compound	space group	theory	remark	result
ThFeCo4	I4/mcm	ML-DFT (r2SCAN)	-	bulk modulus 146 GPa
monolayer GeS on Mo(110)	-	ML-r2SCAN+rVV10 with HSE06 band edges	this method failed a lab check	electron injection barrier 1.0 eV
Ca/GaN(0001)	-	ML-r2SCAN with HSE06 band edges	this method failed a lab check	electron injection barrier 0.7 eV
Ni5Ti3 (210) surface	No. 123	ML-RPBE	-	S adsorption energy (RPBE) -2.8 eV